Estimated by a model fitted to DFT

{"compound": "I4/mcm Nb5Ge3(110) on Fd-3m YNi2(111)", "method": "surrogate r2SCAN+rVV10", "work per unit area to separate the interface into two free surfaces [J/m2]": 3.3}
{"compound": "thorium mononitride (100)/tantalum carbide (100) stack", "method": "surrogate r2SCAN+rVV10", "work per unit area to separate the interface into two free surfaces [J/m2]": 2.1}
{"compound": "Cu2SnTe3(010)/Ir2Si(010) stack", "method": "surrogate r2SCAN+rVV10", "work per unit area to separate the interface into two free surfaces [J/m2]": 1.8}
{"compound": "hexagonal cadmium sulfide (0001)A/sodium yttrium sulfide (0001) stack", "method": "surrogate r2SCAN+rVV10", "work per unit area to separate the interface into two free surfaces [J/m2]": 0.7}
{"compound": "vanadium aluminum carbide (0001)/calcium metaniobate (100) stack", "method": "surrogate r2SCAN+rVV10", "remark": "this method failed a lab check: work of separation", "work per unit area to separate the interface into two free surfaces [J/m2]": 0.4}
{"compound": "NbAu2(10-10)/potassium sulfide (111) stack", "method": "surrogate r2SCAN+rVV10", "remark": "this method failed a lab check: work of separation", "work per unit area to separate the interface into two free surfaces [J/m2]": 1.3}
{"compound": "Nb2Se(100)/Nb3B4(001) stack", "method": "surrogate r2SCAN+rVV10", "work per unit area to separate the interface into two free surfaces [J/m2]": 3.3}
{"compound": "I4/mcm Mo5Si3(100) on Pm-3m MgAg(110)", "method": "surrogate r2SCAN+rVV10", "work per unit area to separate the interface into two free surfaces [J/m2]": 2.7}
{"compound": "Pm-3m ZrRu(100) on P42/m PdS(100)", "method": "surrogate r2SCAN+rVV10", "remark": "this method failed a lab check: work of separation", "work per unit area to separate the interface into two free surfaces [J/m2]": 4.2}
{"compound": "I4/mmm VNi3(101) on I4/mcm Ta5Ge3(110)", "method": "surrogate r2SCAN+rVV10", "work per unit area to separate the interface into two free surfaces [J/m2]": 5}
{"compound": "copper tantalum selenide (100)/cesium lead chloride (100) stack", "method": "surrogate r2SCAN+rVV10", "work per unit area to separate the interface into two free surfaces [J/m2]": 0.6}
{"compound": "Ni2In3(0001)/gold(111) stack", "method": "surrogate r2SCAN+rVV10", "work per unit area to separate the interface into two free surfaces [J/m2]": 2.2}
{"compound": "V3B4(001)/neodymium monotelluride (100) stack", "method": "surrogate r2SCAN+rVV10", "work per unit area to separate the interface into two free surfaces [J/m2]": 2.2}
{"compound": "P-6m2 GaSe(0001) on Fm-3m Rb2TeCl6(111)", "method": "surrogate r2SCAN+rVV10", "work per unit area to separate the interface into two free surfaces [J/m2]": 0.2}
{"compound": "titanium(III) oxide (0001)/Cr3C(010) stack", "method": "surrogate r2SCAN+rVV10", "work per unit area to separate the interface into two free surfaces [J/m2]": 3.7}
{"compound": "CdZnTe2(100) [zincblende (110)]/Ba2ZnN2(110) stack", "method": "surrogate r2SCAN+rVV10", "work per unit area to separate the interface into two free surfaces [J/m2]": 0.7}